# Neural-network predictions for real and hypothetical materials (not first-principles results)

ZrMnRhIr (P4/mmm) by ML-DFT-r2SCAN -> plasma frequency ω$_{p}$ 3.64 eV
YSi$_{5}$ (P$\bar{1}$) by ML-DFT-r2SCAN -> plasma frequency ω$_{p}$ 3.17 eV
ordered ScIn$_{0.5}$Ga$_{0.5}$ (Pmma) by ML-DFT-r2SCAN -> plasma frequency ω$_{p}$ 3.11 eV
CuPtSi (Pnma) by ML-DFT-r2SCAN -> plasma frequency ω$_{p}$ 5.18 eV
La$_{4}$ZnPt$_{3}$Sr$_{2}$ (P$\bar{4}$m2) by ML-DFT-r2SCAN -> plasma frequency ω$_{p}$ 2.62 eV
Ba2Ca3Rh2 (C2/m) by ML-DFT-r2SCAN -> plasma frequency ω$_{p}$ 2.23 eV
Pt$_{3}$Ba$_{2}$SbO$_{12}$ (P4mm) by ML-DFT-r2SCAN -> plasma frequency ω$_{p}$ 1.16 eV
Li5Ir4F (R-3m) by ML-r2SCAN+rVV10 -> plasma frequency ω$_{p}$ 6.62 eV
Ag4SnTe5 (I-4) by ML-DFT-r2SCAN -> intraband plasma energy at the r2SCAN level 2.12 eV
AuNi$_{9}$Fe$_{2}$ (P4/mmm) by ML-DFT-r2SCAN -> plasma frequency ω$_{p}$ 5.74 eV
In$_{5}$Mn$_{2}$Ti$_{4}$ (P2/m) by ML-DFT-r2SCAN -> plasma frequency ω$_{p}$ 2.42 eV
Ti3Au4C6 (R-3m) by ML-DFT-r2SCAN -> intraband plasma energy at the r2SCAN level 3.98 eV
TaHf$_{5}$Sb$_{2}$ (I4/mmm) by ML-DFT-r2SCAN -> plasma frequency ω$_{p}$ 3.54 eV
Cu3SiNi16 (R-3) by ML-DFT-r2SCAN -> plasma frequency ω$_{p}$ 4.43 eV
Hf10Be2Ni15Ag3 (R-3m) by ML-DFT-r2SCAN -> plasma frequency ω$_{p}$ 2.68 eV
ZnPd$_{2}$Y (P6$_{3}$/mmc) by ML-DFT-r2SCAN -> plasma frequency ω$_{p}$ 5.01 eV